Rough figures, taken from calculations and perturbed at random

4H-SiC, fluorine at the carbon position complexed with vanadium at the silicon position by approximate hybrid DFT (HSE06) → acceptor level (0/-1) below E$_c$ 0.49 eV
silicon, interstitial C as a nearest neighbour of Pt occupying one Si site by approximate HSE06 (remark: Pt_Si–C_i(0) can rearrange into a lower defect; the host may rearrange around Pt_Si–C_i(0); Pt_Si–C_i can rearrange into a lower defect) → ε(+1/0) measured down from the conduction band edge 1.01 eV
rock-salt MgO, Sc on Mg's site by approximate HSE06 → CBM-referenced depth of ε(+1/0) 0.13 eV
CuAu-I ordered InGaAs2 (P-4m2), complex of Si on the Ga site and a V_In vacancy, an ordered alloy by approximate HSE06 (remark: Si_Ga–v_In(-1) can rearrange into a lower defect; Si_Ga–v_In(-2) can rearrange into a lower defect; Si_Ga–v_In can rearrange into a lower defect) → transition level below conduction band (-1/-2) 0.1 eV
wurtzite BeO (P63mc), Be vacancy paired with a H interstitial by approximate HSE06 → E_C − ε(0/-1) 7.82 eV
HfZrO4 (Pc), Ta_Hf substitution beside Si at a Hf site, an ordered alloy by approximate HSE06 → energy of the +2/+1 transition below the conduction band bottom 5 eV
monoclinic HfO2, complex of an empty O lattice site and the O vacancy at nearest-neighbour separation by approximate HSE06 → energy of the +4/+3 transition below the conduction band bottom 3.02 eV
zinc-blende GaAs, complex of Cu replacing a Ga atom and Si substituting for Ga by approximate HSE06 → charge transition level (0/-1) below the conduction band minimum 1.22 eV
hexagonal La2O3 (P-3m1), nearest-neighbour configuration of the V_O defect and the O monovacancy by approximate HSE06 → E_C − ε(-1/-2) 0.67 eV